Predictions of a model fitted to DFT for possibly hypothetical materials (not calculations):

Ba2Au6Sb (P-3m1) | ML-DFT-r2SCAN | luminous transmittance T$_{lum}$ for a 10 nm thin film: 28.6 %
orthorhombic Zn$_6$ScCa$_5$ (Cmmm, no. 65) | ML-DFT-r2SCAN | luminous transmittance T$_{lum}$ for a 10 nm thin film: 37.9 %
orthorhombic Ga$_6$UHfB$_4$ (Cmcm, no. 63) | ML-DFT-r2SCAN | luminous transmittance T$_{lum}$ for a 10 nm thin film: 15.5 %
cubic Ge$_7$Ga (Fm$\bar{3}$m, no. 225) | ML-DFT-r2SCAN | luminous transmittance T$_{lum}$ for a 10 nm thin film: 17.8 %
rhombohedral Ru$_6$Si (R$\bar{3}$m, no. 166) | ML-DFT-r2SCAN | luminous transmittance T$_{lum}$ for a 10 nm thin film: 9.1 %
orthorhombic TiAl$_5$ (Cmmm, no. 65) | ML-DFT-r2SCAN | luminous transmittance T$_{lum}$ for a 10 nm thin film: 11.8 %
monoclinic Sr$_7$Zn$_3$CuAg$_{18}$Ge$_5$Ir (C2/m, no. 12) | ML-DFT-r2SCAN | luminous transmittance T$_{lum}$ for a 10 nm thin film: 31.2 %
tetragonal Ba$_{14}$Ga$_{35}$Ni$_2$Ge$_{21}$Pd$_3$ (P$\bar{4}$2m, no. 111) | ML-DFT-r2SCAN | luminous transmittance T$_{lum}$ for a 10 nm thin film: 20.1 %